| Crystal | Theory | Contact potential difference Φ(film) − Φ(substrate) [eV] |
|---|---|---|
| cubic titanium nitride (100)/tetragonal tetrapalladium sulfide (100) interface | ML-r2SCAN+rVV10 | -2.04 |
| hexagonal Pt2Si3(10-10)/cubic MgAg(100) interface | ML-r2SCAN+rVV10 | 0.99 |
| Fm-3m Ac(100) on Pnma NiSi(001) | ML-r2SCAN+rVV10 | -1.96 |
| rhombohedral perovskite LaCuO3(11-20)/orthorhombic hafnium monosilicide (001) interface | ML-r2SCAN+rVV10 | 2.26 |
| body-centered cubic niobium(110)/cubic lanthanum monosulfide (100) interface | ML-r2SCAN+rVV10 | 2.64 |
| body-centered cubic lithium(111)/B2 TmTl(111) interface | ML-r2SCAN+rVV10 | -0.68 |
| tetragonal iron platinum (100)/GdFeO3-type SRO(100) interface | ML-r2SCAN+rVV10 | -0.46 |
| B2 TmTl(111)/orthorhombic copper germanium telluride (010) interface | ML-r2SCAN+rVV10 | -1.55 |
| tetragonal molybdenum dioxide (001)/cubic nickel monoaluminide (110) interface | ML-r2SCAN+rVV10 | -0.54 |
| Pm-3m LaB6(111) on P63/mmc PtSn(10-10) | ML-r2SCAN+rVV10 | -0.57 |
| tetragonal tantalum arsenide (103)/hexagonal aluminum diboride (0001) interface | ML-r2SCAN+rVV10 | -0.88 |
| face-centered cubic palladium(100)/cubic ruthenium aluminide (100) interface, coincidence cell 2 | ML-r2SCAN+rVV10 | 0.75 |
| tetragonal molybdenum dioxide (100)/orthorhombic YGe(010) interface, coincidence cell 3 | ML-r2SCAN+rVV10 | 3.33 |
| Fm-3m DyH2(111) on Fd-3m Fe3O4(111) | ML-r2SCAN+rVV10 | -1.90 |
| cubic FeCo(110)/ζ-Fe2N-type ditungsten carbide (101) interface | ML-r2SCAN+rVV10 | 0.63 |
| P-3m1 Ta2C(10-10) on P4/mbm Nb3Si2(110) | ML-r2SCAN+rVV10 | -0.42 |
| orthorhombic Pt3Ge2(101)/tetragonal Ir3Si(110) interface | ML-r2SCAN+rVV10 | 0.04 |
| cubic iridium(111)/cubic cobalt aluminide (100) interface | ML-r2SCAN+rVV10 | 1.25 |
| hexagonal tantalum disilicide (10-11)/tetragonal iron platinum (100) interface | ML-r2SCAN+rVV10 | 0.14 |
| Cu3Au-type VIr3(111)/hexagonal Pt2B(0001) interface | ML-r2SCAN+rVV10 | 0.06 |
| Pm-3m HoTl(100) on Fm-3m TaN(100) | ML-r2SCAN+rVV10 | 0.30 |
| cubic iron(110)/fcc copper(100) interface, coincidence cell 3 | ML-r2SCAN+rVV10 | 0.40 |
| rhombohedral diyttrium carbide (0001)/L12 trinickel silicide (100) interface, coincidence cell 3 | ML-r2SCAN+rVV10 | -1.21 |
| tetragonal Hf5Te4(110)/CsCl-type TiRe(100) interface | ML-r2SCAN+rVV10 | -1.05 |